{"formula": "RbAu(110)/AlAs(110)", "xc": "ML-r2SCAN+rVV10", "remark": "this method failed a lab check", "separation work [J/m2]": 0.74}
{"formula": "PrOI(001)/K₂PtCl₄(100)", "xc": "ML-r2SCAN+rVV10", "remark": "this method failed a lab check", "separation work [J/m2]": 0.15}
{"formula": "VN(100)/Bi₂Se₃(0001)", "xc": "ML-r2SCAN+rVV10", "remark": "this method failed a lab check", "separation work [J/m2]": 0.56}
{"formula": "tetragonal BaTiO₃(110)/HfSi₂(010)", "xc": "ML-r2SCAN+rVV10", "remark": "this method failed a lab check", "separation work [J/m2]": 2.14}
{"formula": "K₃OI(110)/Bi₂Se₃(0001), fit 2", "xc": "ML-r2SCAN+rVV10", "remark": "this method failed a lab check", "separation work [J/m2]": 0.37}
{"formula": "MgMoN₂(0001)/Al(100)", "xc": "ML-r2SCAN+rVV10", "remark": "this method failed a lab check", "separation work [J/m2]": 1.82}
{"formula": "ilmenite-type CaSnO₃(10-14)/HfS₂(0001)", "xc": "ML-r2SCAN+rVV10", "remark": "this method failed a lab check", "separation work [J/m2]": 0.39}
{"formula": "I-42d CuInSe2(101) on Cmcm Ta3N5(110)", "xc": "ML-r2SCAN+rVV10", "remark": "this method failed a lab check", "separation work [J/m2]": 0.78}
{"formula": "MoSi₂(001)/PtP₂(110)", "xc": "ML-r2SCAN+rVV10", "remark": "this method failed a lab check", "separation work [J/m2]": 2.66}
{"formula": "La₂O₂S(0001)/Sr₂Ge(001)", "xc": "ML-r2SCAN+rVV10", "remark": "this method failed a lab check", "separation work [J/m2]": 0.71}
{"formula": "BaMg₂P₂(0001)/CoAl₂O₄(110), fit 2", "xc": "ML-r2SCAN+rVV10", "remark": "this method failed a lab check", "separation work [J/m2]": 1.24}
{"formula": "BaSe₃(100)/TmMg(110)", "xc": "ML-r2SCAN+rVV10", "remark": "this method failed a lab check", "separation work [J/m2]": 3.19}
{"formula": "PtSn₂(110)/BaNbO₃(111)", "xc": "ML-r2SCAN+rVV10", "remark": "this method failed a lab check", "separation work [J/m2]": 2.41}
{"formula": "P6/mmm CoSn(10-10) on Pmn21 AgCd2GaS4(010), fit 3", "xc": "ML-r2SCAN+rVV10", "remark": "this method failed a lab check", "separation work [J/m2]": 1.34}
{"formula": "PtGe(101)/BeS(110)", "xc": "ML-r2SCAN+rVV10", "remark": "this method failed a lab check", "separation work [J/m2]": 0.67}
{"formula": "LaS(100)/MoP(10-10)", "xc": "ML-r2SCAN+rVV10", "remark": "this method failed a lab check", "separation work [J/m2]": 2.05}